# Properties predicted by machine learning for possibly hypothetical materials (not simulated directly)

With ML-DFT-r2SCAN, we obtain for YbNb3Cu6 in No. 71 a shear modulus of 52 GPa. With an ML model of an optimally tuned hybrid with spin-orbit coupling, we obtain for ZnGeTeO6 in No. 7 a predicted energy band gap of 3.85 eV. Calculations on amorphous SiO2/HfO2 with a mixed-oxide dipole layer (50% Ta, 50% Tm) with ML-DFT-r2SCAN (remark: a learned potential made the glass; this method failed a lab check; the HfO2 is largely crystalline) yield a change in threshold voltage of -0.083 V. Calculations on the (10-12) surface plane of BiTiNbO6 in No. 163 (from the bulk band edges) with ML-DFT-HSE06 yield an IP of 6.78 eV. With ML-DFT-r2SCAN, we obtain for the (310) surface of HfSi in Pnma a surface energy γ of 1.85 J m⁻². With ML-DFT-r2SCAN, we obtain for CoRhAl2 in P4/mmm a compression modulus of 195 GPa. Calculations on the N_O defect in Ca2RhNbO6 in No. 14 with an ML model of the study of a defect (r²SCAN, against HSE06's band edges) (remark: further charges may be stable) yield an E_form (mid-gap Fermi level, growth conditions favoring the defect) of 3.42 eV. With ML-DFT-r2SCAN, we obtain for NbAl3B8 in No. 191 a shear modulus of 135 GPa. With ML-r²SCAN+rVV10 with HSE06 band edges, we obtain for the Sn2S3(001)/HfS2(0001) interface an Ev(Sn2S3) - Ev(HfS2) of 1.19 eV. Calculations on Ba2Sr3Ca5Zr10O30 in No. 19 (T/K = 300) with ML-DFT-r2SCAN yield an isotopically pure κph of 1.91 W/m-K. With ML-HSE06+SOC, we obtain for a Zn0.375Cd0.625S0.0625Se0.9375/Al0.125Ga0.875As0.5Sb0.5 heterostructure, coherently strained to (001)-oriented GaSb (remark: this method failed a lab check) an Ev(Zn0.375Cd0.625S0.0625Se0.9375) - Ev(Al0.125Ga0.875As0.5Sb0.5) of -1.16 eV. With ML-r²SCAN with hybrid band edges, we obtain for the a-Al0.5Be0.5O1.07N0.12/single-layer WS2 insulator-semiconductor interface (remark: a learned potential made the glass; this method failed a lab check) a conduction-band offset ΔEc (barrier for electrons) of 2.48 eV.